Surrogate-model predictions

{"formula": "Im-3m Fe(100) on I41/amd Mg2NF(001)", "xc": "surrogate r²SCAN+rVV10", "remark": "this method failed a lab check: work of separation", "work of separation [J/m²]": 2.32}
{"formula": "film of K(110) on S-ended Ti2SC(0001)", "xc": "surrogate r²SCAN+rVV10", "remark": "this method has passed no lab check, and failed one on pairs that react", "work of separation [J/m²]": 1.47}
{"formula": "Fe(100) on top of AlAs(100)", "xc": "surrogate r²SCAN+rVV10", "remark": "this method failed a lab check: work of separation", "work of separation [J/m²]": 3.02}
{"formula": "Hf2Si(001) on top of BAsO4(100)", "xc": "surrogate r²SCAN+rVV10", "remark": "this method failed a lab check: work of separation", "work of separation [J/m²]": 3.93}
{"formula": "Pt(111) on top of AgGaSe2(110)", "xc": "surrogate r²SCAN+rVV10", "remark": "this method failed a lab check: work of separation", "work of separation [J/m²]": 1.72}
{"formula": "Th(111) on top of Cu3Ge(100)", "xc": "surrogate r²SCAN+rVV10", "work of separation [J/m²]": 2.73}
{"formula": "YZn(110) on top of Mg3P2(110)", "xc": "surrogate r²SCAN+rVV10", "remark": "this method failed a lab check: work of separation", "work of separation [J/m²]": 1.76}
{"formula": "PtGeSe(010) on top of Li3PO4(101)", "xc": "surrogate r²SCAN+rVV10", "work of separation [J/m²]": 0.32}
{"formula": "Ag(111) on top of ZrGe(010)", "xc": "surrogate r²SCAN+rVV10", "work of separation [J/m²]": 2.07}
{"formula": "rhombohedral Ga2O3(10-11) on top of YAlO3(110)", "xc": "surrogate r²SCAN+rVV10", "work of separation [J/m²]": 2.61}
{"formula": "RbLaO2(10-14) on top of cubic ZrO2(110)", "xc": "surrogate r²SCAN+rVV10", "work of separation [J/m²]": 1.59}
{"formula": "Fm-3m Co(100) on Pbcn W2C(111)", "xc": "surrogate r²SCAN+rVV10", "work of separation [J/m²]": 4.56}